Rough figures, taken from calculations and perturbed at random

1. wurtzite gallium nitride in P63mc, (C_{N} + In_{Ga}) complex: approximate hybrid DFT (HSE06) (remark: C_N–In_Ga(+5) may not be converged; the host may rearrange around C_N(+3)) complex binding energy (> 0 is attractive) for (C_{N}–In_{Ga})^••••• formed from C_{N}^••• + In_{Ga}^× + 2 h⁺ 1.54 eV
2. monoclinic hafnium oxide in P21/c, (S_{O} + O_{i}) complex: approximate hybrid DFT (HSE06) (remark: S_O–O_i(+6) has rearranged away from the named sites; S_O–O_i(+6) may not be converged; the host may rearrange around S_O(+6); S_O(+6) may not be converged) complex binding energy (> 0 is attractive) for (S_{O}–O_{i})^•••••• formed from S_{O}^•••••• + O_{i}^× 3.04 eV
3. 4H-SiC in P63mc, P on C's site next to S on C's site: approximate hybrid DFT (HSE06) complex binding energy (> 0 is attractive) for (P_{C}–S_{C})^•• formed from P_{C}^• + S_{C}^• -0.24 eV
4. silicon-I, (Al_{Si} + N_{Si}) complex: approximate hybrid DFT (HSE06) complex binding energy (> 0 is attractive) for EF at the VBM 1.61 eV
5. IGZO (InGaZnO4) in P2/m, (Li_{Zn} + N_{O}) complex, ordered mixed crystal: approximate hybrid DFT (HSE06) (remark: the host may rearrange around Li_Zn–N_O(+6); Li_Zn–N_O(+6) may not be converged; N_O(+5) may not be converged) complex binding energy (> 0 is attractive) for EF at the VBM 1.09 eV
6. α-alumina in R-3c, (Ca_{Al} + F_{O}) complex: approximate hybrid DFT (HSE06) complex binding energy (> 0 is attractive) for neutral pair from neutral constituents 7.74 eV